Surrogate-model predictions

At the ML-HSE06 level, a defect pair of substitutional magnesium and substitutional bismuth in c-Si shows an E_bind (positive = bound) for Bi_Si^{•} + Mg_Si′′ -> (Bi_Si-Mg_Si)′ of 1.3 eV. According to ML-HSE06, Mg on Ga's site next to W on Ga's site in wurtzite GaN (P63mc) has an E_bind (positive = bound) for Mg_Ga′ + W_Ga^{••} -> (Mg_Ga-W_Ga)^{•} of 0.99 eV. At the ML-HSE06 level, Li on Ga's site next to Zn on Ga's site in zinc-blende GaAs (F-43m) (remark: shallow levels aren't counted) shows a trap level Et − Ev (2-/3-) of 0.73 eV. At the ML-HSE06 level, a defect pair of a nickel interstitial defect and a substitutional molybdenum impurity at the gallium site in β-Ga2O3 (remark: shallow levels aren't counted) shows a trap level Et − Ev (2+/1+) of 2.53 eV. At the ML-estimated r²SCAN level, Pd migration by the vacancy mechanism in CoSi2 (Fm-3m) (fluorite-type, on Si's site, paired with a vacancy of Si) shows a migration barrier of 1.78 eV. At the estimated HSE06 level, vanadium (V, which isn't a vacancy) on Ge's site next to interstitial Ni in diamond-cubic Ge (Fd-3m) shows an E_bind (positive = bound) for vanadium_Ge^{•} + Ni_i^{×} -> (vanadium_Ge-Ni_i)^{•} of 0.24 eV. According to estimated HSE06, a defect pair of a substitutional scandium impurity at the calcium site and a substitutional sulfur impurity at the fluorine site in cubic CaF2 (remark: shallow levels aren't counted) has a trap level Et − Ev (4+/2+) of 1.98 eV. At the ML-estimated HSE06 level, a defect pair of a substitutional tungsten impurity at the zinc site and a substitutional lanthanum impurity at the zinc site in cubic ZnTe (remark: shallow levels aren't counted) shows a trap level Et − Ev (2+/1+) of 0.63 eV.